{"formula": "HfZrNi₆", "sg": "No. 194", "xc": "ML-r2SCAN", "K0 [GPa]": 196}
{"formula": "La₃AgAl₂", "sg": "No. 123", "xc": "ML-r2SCAN", "K0 [GPa]": 51.0}
{"formula": "Na3SiTe3", "sg": "P21/c", "xc": "ML-r2SCAN", "K0 [GPa]": 18.4}
{"formula": "MgNiIr2", "sg": "C2/m", "xc": "ML-r2SCAN", "K0 [GPa]": 211}
{"formula": "InGe₃₂Sb₈", "sg": "No. 166", "xc": "ML-r2SCAN", "K0 [GPa]": 42.4}
{"formula": "SrPd₃O₄", "sg": "No. 223", "xc": "ML-r2SCAN", "K0 [GPa]": 177}
{"formula": "GaSi₂C₂N", "sg": "No. 160", "xc": "ML-r2SCAN", "K0 [GPa]": 224}
{"formula": "KYTi₂O₆", "sg": "No. 107", "xc": "ML-r2SCAN", "K0 [GPa]": 121}